Machine-learning estimates, not calculations

alpha-quartz SiO2 in P3221, Ag on Si's site next to Mg on Si's site; ML-predicted HSE06; stabilization energy of the pair in Ag_Si(-1) + Mg_Si(0) → Ag_Si–Mg_Si(-1): 3.07 eV
wurtzite AlN, B on Al's site next to Si on N's site; ML-estimated HSE06; binding energy with pair and constituents neutral: 1.45 eV
diamond cubic Si in Fd-3m, S_Si-Ti_Si complex; ML-estimated HSE06; binding energy with pair and constituents neutral: 0.96 eV
monoclinic HfO2, nearest-neighbour pair of an interstitial Cu atom and a single C atom replacing Hf; ML-HSE06; binding energy (positive if they attract) (C_Hf(+1) + Cu_i(+2) → C_Hf–Cu_i(+3)): 1.49 eV